78.8TeO2–16.4Nb2O5–4.8P2O5 glass (mol%) / ML-r2SCAN+rVV10 (remark: a learned potential made the glass) / mass per unit volume 5.07 g/cm^3
31.6Al2O3–47.4ZrO2–21.1SiO2 glass (mol%) / ML-r2SCAN+rVV10 (remark: a learned potential made the glass) / mass per unit volume 3.96 g/cm^3